Predictions of a model fitted to DFT for real and hypothetical materials.

When ZnScAlSe<sub>3</sub>Te in P1 is calculated with ML-DFT-HSE06, the electronic polarizability is 28.1 Å³ per formula unit.
We ran ML-r2SCAN+rVV10 on Al2SnSe5 in P1 and found that its ρ is 4.28 g/cm3.
We ran ML-DFT-r2SCAN on Mo2RhTe4 in Imma and found that its visible light transmission (VLT) through a 10 nm film is 27.1 %.
We ran ML-r2SCAN+rVV10 on Li<sub>2</sub>Sn<sub>2</sub>Se<sub>3</sub> in P2<sub>1</sub>/c and found that its energy spacing of the two uppermost valence bands is 0.259 eV.